Surrogate-model predictions

According to surrogate r²SCAN+rVV10, monoclinic Pd7Se2(10-1) on an orthorhombic HfSi(210) substrate has a work of separation of 3.2 J m-2.
At the surrogate r²SCAN+rVV10 level, P4/mmm CuAu(101) on Pnma Ca2Si(100) (remark: this method failed a lab check: work of separation) shows a work of separation of 1.7 J m-2.